Machine-learning estimates, not calculations

ML-predicted HSE06 run on hexagonal La2O3, F_O-Se_O pair (remark: shallow levels aren't counted) finished: ε(+1/-1) − E_V = 4.82 eV
ML-predicted hybrid DFT (HSE06) run on indium phosphide, vanadium interstitial adjacent to antisite P on the In sublattice (remark: shallow levels aren't counted) finished: charge-state transition level (2+/3+) referenced to the VBM = 0.29 eV
ML-predicted HSE06 run on wurtzite AlN, W_Al-H_i complex (remark: shallow levels aren't counted) finished: +2/+1 thermodynamic level (from VBM) = 2.46 eV
ML-estimated HSE06 run on cubic BAs (space group F-43m), nearest-neighbour configuration of Sr on the B sublattice and Hf on the B sublattice (remark: shallow levels aren't counted) finished: thermodynamic charge transition level (+1/0) from the valence band = 0.6 eV
surrogate HSE06 run on fluorite CaF2, Si on F's site next to Zn on Ca's site (remark: shallow levels aren't counted) finished: energy of the -2/-4 transition above the valence band top = 9.13 eV
ML-DFT-HSE06 run on 4H-SiC (space group P63mc), vanadium (V, which isn't a vacancy) on Si's site next to Zn on Si's site (remark: shallow levels aren't counted) finished: triple acceptor level (2−/3−) above E_v = 3.14 eV
ML-predicted HSE06 run on HfZrO4 (space group Pc), Ca on Zr's site next to W on Zr's site, an ordered alloy (remark: shallow levels aren't counted) finished: (-2/-3) level measured from the valence band maximum = 5.07 eV
ML-HSE06 run on θ-Al2O3, first-neighbour pair formed by the N_O substitutional defect and P at a site normally held by Al (remark: shallow levels aren't counted) finished: +1/-1 charge-state transition energy above the VBM = 5.26 eV
ML-predicted HSE06 run on quartz-type GeO2, one Y atom in place of a host Ge atom as a nearest neighbour of one Ti atom in place of a host Ge atom (remark: shallow levels aren't counted) finished: energy of the +1/0 transition above the valence band top = 1.32 eV
ML-estimated HSE06 run on monoclinic ZrO2 (space group P21/c), Ga on O's site next to Ti on Zr's site (remark: shallow levels aren't counted) finished: +3/+1 ionization level above the VBM = 2.69 eV
ML-HSE06 run on hafnon, HfSiO4, complex of a Mg_Si substitution and Mo at a Hf site (remark: shallow levels aren't counted) finished: +2/+1 thermodynamic level (from VBM) = 0.7 eV
ML-estimated HSE06 run on β-Ga2O3 (space group C2/m), Ta-on-Ga substitution in the first coordination shell of La substituting for Ga (remark: shallow levels aren't counted) finished: +2/+1 thermodynamic level (from VBM) = 3.38 eV
estimated HSE06 run on Si2N2O (space group Cmc21), S in place of one O atom next to a Si atom at an interstitial site (remark: shallow levels aren't counted) finished: ε(0/-2) referenced to the valence band edge = 5.24 eV
ML-HSE06 run on diamond, nearest-neighbour configuration of C at an interstitial site and Si occupying one C site (remark: shallow levels aren't counted) finished: E(0/-1) − E_VBM = 3.33 eV
surrogate HSE06 run on zinc-blende GaAs, Te on As's site next to interstitial Be (remark: shallow levels aren't counted) finished: thermodynamic +3/+1 level above the valence band = 0.5 eV
ML-predicted HSE06 run on bulk hexagonal BN, O on N's site next to Sn on B's site (remark: shallow levels aren't counted) finished: energy of the 0/-1 transition above the valence band top = 5.25 eV
ML-estimated HSE06 run on anatase TiO2, interstitial Fe adjacent to Ba on the Ti sublattice (remark: shallow levels aren't counted) finished: location of ε(0/-1) above the valence band edge = 2.56 eV
ML-estimated HSE06 run on bulk 2H-WSe2, Sr replacing a W atom next to the W vacancy (remark: shallow levels aren't counted) finished: energy of the -1/-2 transition above the valence band top = 0.96 eV
ML-HSE06 run on beta-Si3N4, single C atom replacing Si next to the Zn-on-Si substitution (remark: shallow levels aren't counted) finished: transition level above valence band (+1/0) = 0.22 eV
ML-estimated HSE06 run on ZrSiO4 (space group I41/amd), Na on Zr's site next to Re on Zr's site (remark: shallow levels aren't counted) finished: (+2/0) level measured from the valence band maximum = 0.75 eV
estimated HSE06 run on monoclinic HfO2 (space group P21/c), nearest-neighbour pair of a single B atom replacing Hf and a single Ta atom replacing Hf (remark: shallow levels aren't counted) finished: ε(+1/0) above the valence band maximum = 0.76 eV
ML-HSE06 run on quartz (SiO2) (space group P3221), interstitial Cu next to interstitial Fe (remark: shallow levels aren't counted) finished: +2/+1 level relative to the VBM = 2.98 eV
surrogate HSE06 run on molybdenite (MoS2) (space group P63/mmc), P_Mo substitutional defect in the first coordination shell of Se at a site normally held by S (remark: shallow levels aren't counted) finished: 0/-1 ionization level above the VBM = 0.23 eV
surrogate HSE06 run on rhombohedral LaAlO3, C_O-Si_Al complex (remark: shallow levels aren't counted) finished: transition level above valence band (+5/+3) = 2.25 eV